Properties predicted by machine learning for real and hypothetical materials (not simulated directly):

With ML-r2SCAN+rVV10, we obtain for a Re(0001) coating on TiSi2(111) (C54 type) (remark: this method failed a lab check) a work of separation of 4.11 J/m².
Calculations on Cu3Au(111) on TiSi(110) (FeB structure) with ML-r2SCAN+rVV10 (remark: this method failed a lab check) yield a work of separation of 2.66 J/m².
Calculations on a Tl(0001) coating on Ti-terminated 211 MAX-type Ti2AlN(0001) with ML-r2SCAN+rVV10 (remark: this method failed a lab check) yield a work of separation of 2.44 J/m².
Calculations on a CuZn(110) coating on sinoite-type Si2N2O(110) with ML-r2SCAN+rVV10 (remark: this method failed a lab check) yield a work of separation of 1.58 J/m².
Calculations on Ta(110) on NbN(110) (rock salt structure) with ML-r2SCAN+rVV10 (remark: this method failed a lab check) yield a work of separation of 4.43 J/m².
With ML-r2SCAN+rVV10, we obtain for a TiN(001) coating on rock salt-type HfC(001) (remark: this method failed a lab check) a work of separation of 1.37 J/m².
Calculations on an Ag(111) coating on Si-terminated X1 oxyorthosilicate-type La2SiO5(010) with ML-r2SCAN+rVV10 (remark: this method failed a lab check) yield a work of separation of 0.64 J/m².
With ML-r2SCAN+rVV10, we obtain for Ni(001) on NiGe(210) (MnP structure) (remark: this method failed a lab check) a work of separation of 3.33 J/m².
Calculations on a Mo(110) coating on rock salt-type SrO(001) with ML-r2SCAN+rVV10 (remark: this method failed a lab check) yield a work of separation of 1.10 J/m².
Calculations on a CoAl(110) coating on K-terminated cubic perovskite-type KMgF3(001) with ML-r2SCAN+rVV10 (remark: this method failed a lab check) yield a work of separation of 0.27 J/m².
With ML-r2SCAN+rVV10, we obtain for an Y(0001) coating on litharge-type SnO(001) (remark: this method failed a lab check) a work of separation of 1.19 J/m².
With ML-r2SCAN+rVV10, we obtain for an Al(001) coating on rock salt-type LiF(110) (remark: this method failed a lab check) a work of separation of 0.41 J/m².
Calculations on an Ag(001) coating on scheelite-type CaWO4(001) with ML-r2SCAN+rVV10 (remark: this method failed a lab check) yield a work of separation of 0.47 J/m².
Calculations on a Ni(001) coating on orthorhombic perovskite-type CaTiO3(001) with ML-r2SCAN+rVV10 (remark: this method failed a lab check) yield a work of separation of 1.58 J/m².
Calculations on an Ag(001) coating on rhombohedral MoB2-type MoB2(01−12) with ML-r2SCAN+rVV10 (remark: this method failed a lab check) yield a work of separation of 2.44 J/m².
Calculations on an Os(0001) coating on Li-terminated γ-LiAlO2-type LiAlO2(101) with ML-r2SCAN+rVV10 (remark: this method failed a lab check) yield a work of separation of 0.80 J/m².